compound & space group & functional & elastic stiffness C66 [GPa] \\
\hline
AlFe$_6$Sc & #5 & ML-r2SCAN meta-GGA & 79.7 \\
MgSe$_3$Zn$_2$ & #141 & ML-r²SCAN+rVV10 & 19.2 \\
Pt$_7$Sc$_3$Si$_4$ & #12 & ML-r2SCAN meta-GGA & 81.5 \\
Nb$_6$Rh$_{15}$Ti$_5$W$_4$ & #44 & ML-r2SCAN meta-GGA & 95.1 \\
STe$_3$Zn$_4$ & #31 & ML-r2SCAN meta-GGA & 25.4 \\
B$_4$CCo$_6$Fe$_6$W$_2$ & #2 & ML-r2SCAN meta-GGA & 139.9 \\
F$_7$PbSb & #14 & ML-r2SCAN meta-GGA & 16.8 \\
Ca$_2$Ga$_4$Pt$_3$Si & #115 & ML-r2SCAN meta-GGA & 22.1 \\
MnO$_8$Ta$_3$ & #8 & ML-r²SCAN+U & 51.7 \\
OP$_5$Sc$_6$ & #12 & ML-r2SCAN meta-GGA & 76.0 \\
PdRh$_9$Sc$_2$ & #123 & ML-r2SCAN meta-GGA & 136.7 \\
Zr12AgRh7 & I4/mmm & ML-r2SCAN meta-GGA & 51.4 \\